Machine-learning estimates, not calculations

[estimated HSE] α-quartz GeO2, lithium incorporated on the germanium sublattice adjacent to a sodium interstitial defect: association energy (energy released on pairing) for neutral pair from neutral constituents = 5.65 eV
[estimated HSE] cubic Sc2O3, phosphorus incorporated on the scandium sublattice adjacent to a nitrogen interstitial defect: association energy (energy released on pairing) for P_Sc^2+ + N_i^- -> (P_Sc-N_i)^+ = 1.99 eV
[ML-predicted HSE] beta-Si3N4, cadmium incorporated on the silicon sublattice adjacent to indium incorporated on the silicon sublattice: association energy (energy released on pairing) for Fermi energy at mid-gap = -1.26 eV
[estimated HSE] zinc-blende InP (space group F-43m), Ba on In's site next to C on P's site: association energy (energy released on pairing) for Ba_In^0 + C_P^- -> (Ba_In-C_P)^- = 0.5 eV
[ML-estimated HSE] bixbyite In2O3 (space group Ia-3, No. 206), silicon incorporated on the indium sublattice adjacent to a sodium interstitial defect: association energy (energy released on pairing) for neutral pair from neutral constituents = 0.08 eV
[surrogate HSE] wurtzite AlN, zinc incorporated on the aluminum sublattice adjacent to a sodium interstitial defect: association energy (energy released on pairing) for Fermi energy at mid-gap = 0.87 eV
[ML-predicted HSE] h-BN (space group P63/mmc, No. 194), chlorine incorporated on the nitrogen sublattice adjacent to potassium incorporated on the boron sublattice: association energy (energy released on pairing) for Fermi energy at the valence band edge = 1.02 eV
[ML-estimated HSE] diamond cubic Si, platinum substitutional adjacent to an iron interstitial defect: association energy (energy released on pairing) for Pt_Si^0 + Fe_i^+ -> (Pt_Si-Fe_i)^+ = 0.71 eV
[estimated HSE] monoclinic Ga2O3, silver incorporated on the gallium sublattice adjacent to sodium incorporated on the gallium sublattice: association energy (energy released on pairing) for Ag_Ga^- + Na_Ga^2- -> (Ag_Ga-Na_Ga)^3- = -0.35 eV
[surrogate HSE] ZnGaInO4 (space group P2/m, No. 10), germanium incorporated on the indium sublattice adjacent to niobium incorporated on the zinc sublattice, ordered alloy: association energy (energy released on pairing) for Ge_In^+ + Nb_Zn^+ -> (Ge_In-Nb_Zn)^2+ = -0.23 eV
[surrogate HSE] theta-Al2O3 (space group C2/m, No. 12), tantalum incorporated on the aluminum sublattice adjacent to tungsten incorporated on the aluminum sublattice: association energy (energy released on pairing) for Fermi energy at the valence band edge = -2.4 eV
[ML-predicted HSE] wurtzite ZnO, tin incorporated on the zinc sublattice adjacent to a lithium interstitial defect: association energy (energy released on pairing) for Sn_Zn^+ + Li_i^+ + e⁻ -> (Sn_Zn-Li_i)^+ = 0.06 eV